Estimates, from a fitted model

Columns: ML-estimated energy gap [electronvolts]; ML-estimated compression modulus [GPa]; ML-estimated Debye temperature [K]; ML-estimated volume per atom V₀ [Å³]; ML-estimated formation enthalpy [eV per atom]
Na3TmAs2 1.08 39.0 283 23.0 -0.9
Cs3Sm(AsS4)2 2.35 17.1 164 31.2 -1.1
KCoOF2 2.17 50 337 13.97 -2.2
P0.9Si0.1PbSe3 1.84 32.9 157 25.8 -0.36
CsSnBr0.8Cl2.2 2.45 19.6 157 35.2 -1.6
ZrTe0.8Se1.2 0.56 35.1 202 26.8 -1.3
CdS0.9O0.1 2.25 63 212 24.0 -0.79
AlSb2ClO4 (C2/m) 3.37 44.5 311 16.19 -2.0
In1.5Cu0.5Se2.85 1.04 37.1 196 26.5 -0.57
Tl0.9In0.94Sn0.06Se2 1.54 24.6 150 28.0 -0.56
GaSb0.7As0.3 0.68 62 289 26.5 -0.27
Y2(CN2)3 4.11 88 432 14.42 -0.8
Rb4Sn3PbI12 1.32 13.9 116 44.4 -1.0
SnAl2O5 5.45 180 647 10.74 -2.9
Rb2Zn6Se7 2.63 34.0 212 25.9 -1.0
Cu3LiSn1.3Ti0.7O6 2.34 121 404 12.12 -1.7
Na2Mn3Sn2S8 1.83 42.6 265 22.3 -0.9
MgMoS4 2.33 35.1 264 22.8 -0.8
Cd5Fe0.25Co0.75O6 2.16 146 327 13.00 -1.3
CaYGaO4 5.16 118 479 14.02 -3.2
Tb3Tl5Se12 1.03 33.4 155 27.5 -0.9
La3GaCuTe7 0.96 43.6 195 31.0 -1.3
BaCuOF 3.11 63 250 18.09 -2.5
Pt4Ga5CuSe12 1.25 49.7 212 22.4 -0.58
Cs2BaNb2Se11 1.51 17.7 155 31.4 -1.0
Rb3DyV2O8 3.61 47.8 296 17.62 -2.7
Cu0.57Sr0.43O 1.19 98 397 13.25 -1.8
La4N2Te2O (C2/m) 1.66 63 219 24.6 -2.2
KZn4Ga5Se12 2.39 37.5 229 24.6 -0.9
Na4HgAs2 1.17 24.3 205 27.8 -0.46
SnO1.8Se0.2 2.71 152 427 13.37 -1.8
MgZnY0.09Fe3.91O8 1.95 174 569 10.65 -2.0